Crystal	Method	Electron barrier [eV]
Co(0001) on SrF2(110) (fluorite structure)	ML-r2SCAN+rVV10 with HSE06 band edges	3.85
In(101) on top of C(001) (diamond structure)	ML-r2SCAN+rVV10 with HSE06 band edges	4.39
Ni(001) on top of AlN(11−20) (wurtzite type)	ML-r2SCAN+rVV10 with HSE06 band edges	3.09
Sn(100) on La2SiO5(100) (X1 oxyorthosilicate structure)	ML-r2SCAN+rVV10 with HSE06 band edges	2.58